Estimates from a network trained on simulations for real and hypothetical materials (not simulated directly):

crystal; space group; system; method; remark; result
NaO6ScZr2; Pmc2_1; -; ML-r²SCAN+rVV10; -; static relative permittivity 28
hexagonal LiPd (10-10)/tetragonal PrOI (001); -; -; ML-r²SCAN+rVV10 with HSE06 band edges; "this method failed a lab check; 4f levels left out"; electron Schottky barrier 1.2 eV
InSi6; Cmmm; -; ML-DFT-r2SCAN; -; K_0 78 GPa
Ir (111)–monolayer α-In2Se3 (octahedral In down) interface; -; -; ML-r²SCAN+rVV10 with HSE06 band edges; this method failed a lab check; electron Schottky barrier -0.3 eV
a-S77Te15Ga8; -; -; an ML model of a learned potential; -; mass density (ρ) 3.0 g/cc
Al2IrMn; Cmme; -; ML-DFT-r2SCAN; without LO-TO splitting; top zone-centre optical mode 392 1/cm
Fm-3m KF(100) on Fd-3m Ge(100), fit 2; -; -; ML-r²SCAN+rVV10 with HSE06 band edges; -; hole barrier from KF into Ge -5.4 eV
Mg2Ge2SbP3; C2; (30-1) surface, from the bulk band edges; ML-DFT-HSE06; -; ionization potential 5.4 eV
interface of KTa0.5Nb0.5O3 with PbTiO3, strained to La0.5Y0.5Ga0.5Sc0.5O3 (001); -; -; an ML model of a dielectric-dependent hybrid with spin–orbit coupling; this method failed a lab check; electron barrier from KTa0.5Nb0.5O3 into PbTiO3 0.2 eV
AgBF4; Cmcm; -; ML-DFT-r2SCAN; -; hole effective mass m_h* 10 m₀
Fm-3m Pt(100) on R-3 CaPdF6(11-20), fit 2; -; -; ML-r²SCAN+rVV10; this method failed a lab check; ideal work of separation 1.0 J/m^2
Al2O3 with a crystalline Mo3TiN4 overlayer; -; -; ML-DFT-r2SCAN; "a learned potential made the glass; this method failed a lab check"; Φ_m,eff 3.6 eV
Cr7Mn36Ru7ScTi3 (001) surface; P-4; -; ML-DFT-r2SCAN; -; workfunction 3.9 eV
La3Pd2Au4; C2/m; -; ML-DFT-r2SCAN; -; heat of formation -0.9 eV per atom
HfSiO4; I41/amd; Mg on Hf's site; ML-DFT-r2SCAN; further charges may be stable; E(0/-1) - E_VBM 0.9 eV
La5NO2S4; C2/m; Br(S) defect; ML-r²SCAN with HSE06 band edges; further charges may be stable; E(+1/0) - E_VBM 2.2 eV